Surrogate-model predictions for possibly hypothetical materials.

ML-r2SCAN run on tetragonal ScNiCuSb2 (I-4m2, No. 119) finished: interband contribution to ε2 at 5 eV = 9
ML-r²SCAN+rVV10 run on tetragonal La12Ce8Sb6Ir4F5 (P4/m, No. 83) finished: interband contribution to ε2 at 5 eV = 8.0
ML-r2SCAN run on cubic V6IrRh (Pm-3, No. 200) finished: interband contribution to ε2 at 5 eV = 11
ML-r2SCAN run on Ba5Ge9Ir5Au6 (Cmmm) finished: interband contribution to ε2 at 5 eV = 7.2
ML-r2SCAN run on rhombohedral Lu2SeS (R3m, No. 160) finished: interband contribution to ε2 at 5 eV = 5.1
ML-r2SCAN run on Ti2Cr3B4 (P21/c) finished: interband contribution to ε2 at 5 eV = 11
ML-r2SCAN run on monoclinic Cu3Pd2Au4 (C2/m, No. 12) finished: interband contribution to ε2 at 5 eV = 5.1
ML-r2SCAN run on monoclinic MgAg3Al (P2_1/c, No. 14) finished: interband contribution to ε2 at 5 eV = 2.7
ML-r2SCAN run on cubic MnCoPtAu (F-43m, No. 216) finished: interband contribution to ε2 at 5 eV = 6.8
ML-r2SCAN run on monoclinic Pt4GaSn (C2/m, No. 12) finished: interband contribution to ε2 at 5 eV = 8.0
ML-r2SCAN run on tetragonal Mg8Fe (I4/mmm, No. 139) finished: interband contribution to ε2 at 5 eV = 1.2
ML-r2SCAN run on orthorhombic Pd3Ir3Sn2 (Pmmm, No. 47) finished: interband contribution to ε2 at 5 eV = 7.7
ML-r2SCAN run on tetragonal CaTaInGa5Ni6 (P4/mmm, No. 123) finished: interband contribution to ε2 at 5 eV = 9
ML-r2SCAN run on Hf2NiPd (C2/m) finished: interband contribution to ε2 at 5 eV = 10
ML-r²SCAN+rVV10 run on trigonal Ir3La2Pt4Mg2 (P-3m1, No. 164) finished: interband contribution to ε2 at 5 eV = 7.5
ML-r2SCAN run on trigonal TaAlFeCo2Mo (P-3m1, No. 164) finished: interband contribution to ε2 at 5 eV = 11
ML-r2SCAN run on tetragonal Mo4WRu5 (P4/mmm, No. 123) finished: interband contribution to ε2 at 5 eV = 14
ML-r2SCAN run on tetragonal ScPd2Cu (P4/mmm, No. 123) finished: interband contribution to ε2 at 5 eV = 7.7
ML-r2SCAN run on PtFeIr6 (P4/mmm) finished: interband contribution to ε2 at 5 eV = 6.5
ML-r2SCAN run on hexagonal Ir3Cu (P-6m2, No. 187) finished: interband contribution to ε2 at 5 eV = 6.7
ML-r2SCAN run on Mn8GaSi3B4 (Cmcm) finished: interband contribution to ε2 at 5 eV = 11
ML-r2SCAN run on tetragonal SrPd8 (I4/mmm, No. 139) finished: interband contribution to ε2 at 5 eV = 5.7
ML-r2SCAN run on hexagonal ScNiCoPd (P-6m2, No. 187) finished: interband contribution to ε2 at 5 eV = 7.9
ML-r2SCAN run on cubic YRu2Au4 (Fm-3m, No. 225) finished: interband contribution to ε2 at 5 eV = 7.5